compound  case  method  remark  defect formation energy at mid-gap under the most favorable growth conditions [eV]
zircon-type HfSiO4  Cu interstitial (Cu(i))  an ML model of the study of a defect (r2SCAN, against HSE06's band edges)  further charges may be stable  3.87